Machine-learning estimates, not calculations

- Ru5Si3(010) (Pbam)/Ag(111) (Fm-3m) junction: ML-r2SCAN+rVV10 work per unit area to separate the interface into two free surfaces 2.53 J/m^2
- La(0001) (P6_3/mmc)/Ca2Sn(100) (Pnma) junction: ML-r2SCAN+rVV10 (remark: this method failed a lab check: work of separation) work per unit area to separate the interface into two free surfaces 1.2 J/m^2
- Fm-3m Al(100) on P42/mnm CoF2(100): ML-r2SCAN+rVV10 (remark: this method failed a lab check: work of separation) work per unit area to separate the interface into two free surfaces 1.32 J/m^2
- V8N(100) (P4_2/mnm)/SnSb2Te4(0001) (R-3m) junction: ML-r2SCAN+rVV10 (remark: this method failed a lab check: work of separation) work per unit area to separate the interface into two free surfaces 2.47 J/m^2